Estimated by a model fitted to DFT

Calculations on fcc Ni(100) on D03 Fe3Al(111) with ML-r2SCAN+rVV10 yield an ideal work of separation (W_sep) of 4.31 J m⁻².
Calculations on β′-NbRu(110) on rhombohedral NaInS2(10-14) with ML-r2SCAN+rVV10 (remark: this method failed a lab check: work of separation) yield an ideal work of separation (W_sep) of 2.12 J m⁻².